Estimates, from a fitted model

For each compound: ML-estimated electrical resistivity [μΩ cm]; ML-estimated bulk modulus K [GPa]; ML-estimated average atomic volume [Å³]; ML-estimated Debye temperature [K]; ML-estimated Vickers hardness [HV]
Co4Si14Tb5: 55, 119, 16.12, 461, 742
B2CeFe2: 75, 131, 12.58, 440, 989
Co2Pd3: 9.9, 184, 13.43, 345, 204
LuRu3Si2: 74, 206, 15.09, 397, 1084
SiAg5Ge2 (I4/mcm, No. 140): 34.8, 89, 17.20, 232, 324
CsOs2Si2 (I4/mmm, No. 139): 105, 52, 23.3, 215, 683
VPt0.4Fe0.6: 117, 221, 13.15, 395, 683
ErNiRhO: 45.9, 166, 13.75, 321, 628
Fe3CoCu2S8: 650, 92, 16.35, 358, 390
MgFe2P2: 101, 98, 13.18, 467, 614
Ce2Mn2Ru: 138, 68, 20.5, 200, 345
Cr2Ga2N: 121, 137, 12.41, 427, 516
TmP3 (Pm-3m, No. 221): 105, 81, 18.52, 322, 630
LaAgGa3: 27.8, 78, 20.4, 295, 301
Co3Ag5: 15.8, 119, 15.02, 262, 188
CeTi2Ge2: 118, 93, 19.87, 328, 560